# Estimates from a network trained on simulations for materials that may not exist (not simulated directly)

## Cl2O in Imm2, No. 44, chlorine antisite on the oxygen site (Cl(O))
ML-r2SCAN with HSE06 band edges results
remark: further charges may be stable
acceptor ionization energy (0/-1): 1.96 eV

## Ba4O9Ta2 in P63/m, No. 176, nitrogen at the oxygen position (N(O))
ML-HSE06 results
remark: further charges may be stable
acceptor ionization energy (0/-1): 2.16 eV

## Sc2Te3 in R-3m, Mg on Sc's site
ML-r2SCAN+rVV10 with HSE06 band edges results
remark: further charges may be stable
acceptor ionization energy (0/-1): 0.00 eV

## AlAs in F-43m, No. 216, selenium at the aluminum position (Se(Al))
ML-DD-RSH-CAM results
remark: further charges may be stable
acceptor ionization energy (0/-1): 1.54 eV

## ordered Mg0.5Cd0.5Te in P-4m2, No. 115, cadmium monovacancy (V(Cd))
ML-HSE06 results
remark: further charges may be stable
acceptor ionization energy (0/-1): 0.82 eV

## BaO6Sb2 in P-31m, No. 162, tungsten at the antimony position (W(Sb))
ML-HSE06 results
remark: further charges may be stable
acceptor ionization energy (0/-1): 4.79 eV

## InSbS3 in Pnma, Mg on In's site
ML-HSE06 results
remark: further charges may be stable
acceptor ionization energy (0/-1): 0.21 eV

## MgO4W in P2/c, No. 13, thulium at the tungsten position (Tm(W))
ML-HSE06 results
remark: further charges may be stable; 4f levels left out
acceptor ionization energy (0/-1): 1.55 eV

## AlCuS4Zn2 in P63mc, No. 186, zinc antisite on the aluminum site (Zn(Al))
ML-r2SCAN with HSE06 band edges results
remark: further charges may be stable
acceptor ionization energy (0/-1): 0.38 eV

## O9Pb3Ti2Zr in Pmm2, No. 25, aluminum at the zirconium position (Al(Zr))
ML-r2SCAN with HSE06 band edges results
remark: further charges may be stable
acceptor ionization energy (0/-1): 0.21 eV

## O7Tc2 in Pbca, No. 61, manganese at the technetium position (Mn(Tc))
ML-DD-RSH-CAM results
remark: further charges may be stable
acceptor ionization energy (0/-1): 3.03 eV

## AsIn3Se6 in P-1, No. 2, magnesium at the indium position (Mg(In))
ML-HSE06 results
remark: further charges may be stable
acceptor ionization energy (0/-1): 0.16 eV

## B12Ge2Zn in Pnma, No. 62, gallium at the zinc position (Ga(Zn))
ML-HSE06 results
remark: further charges may be stable
acceptor ionization energy (0/-1): 1.84 eV

## ZnAs2S6 in C2/c, N on S's site
ML-r2SCAN with HSE06 band edges results
remark: further charges may be stable
acceptor ionization energy (0/-1): 0.73 eV

## InAlN2 in I-42d, Sn on In's site
ML-DD-RSH-CAM results
remark: further charges may be stable
acceptor ionization energy (0/-1): 3.35 eV

## AsBa2BiS6 in R-3, No. 148, nitrogen at the sulfur position (N(S))
ML-HSE06 results
remark: further charges may be stable
acceptor ionization energy (0/-1): 0.36 eV

## InPS4 in I-4, Mg on In's site
ML-r2SCAN with HSE06 band edges results
remark: further charges may be stable
acceptor ionization energy (0/-1): 0.74 eV

## Sr3O2Cl2 in C2/m, interstitial O
ML-r2SCAN with HSE06 band edges results
remark: further charges may be stable
acceptor ionization energy (0/-1): 2.49 eV

## BaMgO2 in Cmcm, Hf on Mg's site
ML-DD-RSH-CAM results
remark: further charges may be stable
acceptor ionization energy (0/-1): 5.98 eV

## DyO2Rb in R-3m, No. 166, magnesium at the dysprosium position (Mg(Dy))
ML-DD-RSH-CAM results
remark: further charges may be stable; 4f levels left out
acceptor ionization energy (0/-1): 2.13 eV

## Dy4MgS7 in Cm, No. 8, dysprosium monovacancy (V(Dy))
ML-HSE06 results
remark: further charges may be stable; 4f levels left out
acceptor ionization energy (0/-1): 0.45 eV

## OSe2Y2 in P21/c, No. 14, interstitial yttrium (Y(i))
ML-HSE06 results
remark: further charges may be stable
acceptor ionization energy (0/-1): 2.74 eV

## RaGa2As2O7 in R32, Cr on Ga's site
ML-DD-RSH-CAM results
remark: further charges may be stable
acceptor ionization energy (0/-1): 4.95 eV

## Pb3GeO5 in P21, Tl on Pb's site
ML-HSE06 results
remark: further charges may be stable
acceptor ionization energy (0/-1): 0.81 eV